Estimated by a model fitted to DFT

## tetragonal HfH2(101) on a hexagonal K3As(0001) substrate
ML-r2SCAN+rVV10 results
remark: this method failed a lab check: work of separation
W_sep: 0.45 J m⁻²

## orthorhombic Ni2Si(100) on a hexagonal CdS(11-20) substrate
ML-r2SCAN+rVV10 results
remark: this method failed a lab check: work of separation
W_sep: 1.67 J m⁻²

## R-3m GeSb2Te4(0001) on F-43m ZnS(110)
ML-r2SCAN+rVV10 results
W_sep: 0.27 J m⁻²

## hexagonal Hf5Si3(10-10) on a cubic KZnF3(110) substrate
ML-r2SCAN+rVV10 results
remark: this method failed a lab check: work of separation
W_sep: 2.2 J m⁻²

## cubic Al(110) on an orthorhombic SrTa2O6(100) substrate
ML-r2SCAN+rVV10 results
remark: this method failed a lab check: work of separation
W_sep: 1.37 J m⁻²

## cubic Al(111) on a cubic TbZn(100) substrate
ML-r2SCAN+rVV10 results
W_sep: 2.51 J m⁻²

## tetragonal TiAl(101) on a hexagonal Sr(0001) substrate
ML-r2SCAN+rVV10 results
W_sep: 1.71 J m⁻²

## Li(110) on TiC(001) (rock salt structure)
ML-r2SCAN+rVV10 results
remark: this method has passed no lab check, and failed one on pairs that react
W_sep: 1.78 J m⁻²

## tetragonal Zr3Te(110) on a cubic Co2MnGe(110) substrate
ML-r2SCAN+rVV10 results
W_sep: 4.04 J m⁻²

## hexagonal Co(0001) on a rhombohedral KLaO2(10-14) substrate
ML-r2SCAN+rVV10 results
remark: this method failed a lab check: work of separation
W_sep: 0.69 J m⁻²

## Pm-3m TiRu(110) on Cmcm ScGe(010)
ML-r2SCAN+rVV10 results
W_sep: 2.89 J m⁻²

## hexagonal LiPd(10-10) on a hexagonal WN(10-10) substrate
ML-r2SCAN+rVV10 results
W_sep: 2.11 J m⁻²

## Pm-3m SrMg(110) on I-4 Zr3Te(110)
ML-r2SCAN+rVV10 results
W_sep: 1.95 J m⁻²

## orthorhombic YFeO3(110) on a hexagonal WS2(0001) substrate
ML-r2SCAN+rVV10 results
W_sep: 0.36 J m⁻²

## cubic ZrN(100) on a trigonal ZrSe2(0001) substrate
ML-r2SCAN+rVV10 results
remark: this method failed a lab check: work of separation
W_sep: 1.39 J m⁻²

## Ir(111) coating on TaN(110) (rock salt structure)
ML-r2SCAN+rVV10 results
remark: this method has passed no lab check, and failed one on pairs that react
W_sep: 4.54 J m⁻²

## AgMg(110) coating on NbN(110) (rock salt type)
ML-r2SCAN+rVV10 results
remark: this method has passed no lab check, and failed one on pairs that react
W_sep: 2.51 J m⁻²

## tetragonal WSi2(101) on a cubic Th(111) substrate
ML-r2SCAN+rVV10 results
W_sep: 3.39 J m⁻²

## cubic BaMoO3(100) on a rhombohedral Mo3Te4(01-12) substrate
ML-r2SCAN+rVV10 results
W_sep: 0.89 J m⁻²

## cubic PdAs2(100) on a cubic CoAl(110) substrate
ML-r2SCAN+rVV10 results
W_sep: 2.37 J m⁻²

## V(110) coating on MoN(10−11) (δ-MoN type)
ML-r2SCAN+rVV10 results
remark: this method has passed no lab check, and failed one on pairs that react
W_sep: 5.18 J m⁻²

## TaN(10-10) [P-6m2] on a tetragonal Pt2Si(101) substrate
ML-r2SCAN+rVV10 results
W_sep: 1.48 J m⁻²

## hexagonal Ti(0001) on a hexagonal WN(0001) substrate
ML-r2SCAN+rVV10 results
W_sep: 7.63 J m⁻²

## cubic Fe3Al(100) on a hexagonal HfB2(10-11) substrate
ML-r2SCAN+rVV10 results
W_sep: 4.78 J m⁻²